# ML estimates for known or invented materials

crystal	symmetry	case	method	remark	result
C$_{12}$H$_{12}$Re$_{2}$O$_{3}$Mo	P$\bar{1}$	-	ML-r²SCAN+rVV10	-	hole mass 21.6 m_e
NiMnNdGe$_{2}$ (110)	I$\bar{4}$m2	-	ML-r2SCAN meta-GGA	-	work function 3.65 eV
Sr$_{2}$GeO$_{4}$	Fddd	nitrogen dopant on an oxygen site ($\mathrm{N_{O}}$), in the growth that favours it most	ML-r²SCAN with HSE06 band edges	further charges may be stable	formation energy with Fermi level in mid gap 2.70 eV
SnInZn$_{2}$As$_{4}$	I$\bar{4}$2m	-	ML-r2SCAN meta-GGA	-	bulk modulus 60 GPa
Cu2As2TeSe	Pmn21	(110) surface	ML-r2SCAN meta-GGA	-	surface energy 0.28 J/m2
Cu(001)/CaSnO$_{3}$(001) (orthorhombic perovskite type) stack	-	-	ML-r²SCAN+rVV10	this method failed a lab check	work of separation 1.57 J/m²
amorphous Si–Y–O–N (31.1 at.% Si, 3.5 at.% Y, 61.5 at.% O and 3.9 at.% N)	-	-	ML-r²SCAN+rVV10	a learned potential made the glass	formation energy -2.90 eV/atom
AuMn$_{3}$Pt$_{4}$Y$_{2}$	P$\bar{4}$m2	-	ML-r2SCAN meta-GGA	-	energy of formation -0.85 eV/atom
W$_{6}$TlNb$_{3}$Gd$_{6}$O$_{35}$	I4	-	ML-r2SCAN meta-GGA	-	electronic permittivity by r2SCAN 4.25
TiHfMg$_{2}$N$_{4}$ (01$\bar{1}$5)	R$\bar{3}$m	-	ML-r2SCAN meta-GGA	-	ionization energy 4.29 eV
amorphous NiMgB (atomic ratio Ni:Mg:B = 86:6:8)	-	-	ML-r2SCAN meta-GGA	a learned potential made the glass	density 8.24 g/cm³
Pt$_{9}$Ir$_{7}$SnV$_{10}$	P$\bar{6}$2m	-	ML-r2SCAN meta-GGA	-	estimated band gap 0.00 eV
Nb$_{2}$RaO$_{6}$ (110)	P2$_{1}$/c	-	ML-BEEF-vdW, on RPBE's structures	-	adsorption energy of H by BEEF-vdW 0.67 eV
GaNpO4	Cmcm	Np on Ga's site	ML-HSE06 hybrid DFT	further charges may be stable	transition level above valence band (0/-1) 3.00 eV
BeNiAl4O8	P63mc	-	ML-r²SCAN+U	without LO-TO splitting	top optical phonon 905 cm-1
NiAl(110) on BeAl2O4(100) (olivine structure)	-	-	ML-r²SCAN+rVV10 with HSE06 band edges	-	electron barrier 4.79 eV
amorphous SiO$_{2}$/HfO$_{2}$ interface modified by an oxide layer of 50 at.% Mg and 50 at.% Ti on a cation basis	-	-	ML-r2SCAN meta-GGA	a learned potential made the glass; this method failed a lab check; the HfO2 is largely crystalline	threshold shift -0.180 V
CuMoO4	P-1	Cu migration by the vacancy mechanism, charge: 2, path: the easiest	ML-r²SCAN on a learned potential's paths	-	migration barrier 1.26 eV
PbGe3Se4	P2/m	(011) surface	ML-r2SCAN meta-GGA	-	surface energy 0.20 J/m2
Al$_{2}$Zn$_{2}$Se$_{5}$	P2$_{1}$	-	ML-r²SCANh	-	electronic permittivity 5.42
Au$_{3}$Mg$_{5}$ (105)	I4/mmm	-	ML-r2SCAN meta-GGA	-	surface energy 0.89 J/m2
Ca$_{2}$LiSbO	P4/mmm	-	ML-PBE0	-	static permittivity 19.1
amorphous N51Mg49 oxynitride with 21% N	-	-	ML-r2SCAN meta-GGA	a learned potential made the glass	static dielectric constant 8.7
ScBi9O20	P1	-	ML-HSE06 hybrid DFT	-	estimated band gap 2.06 eV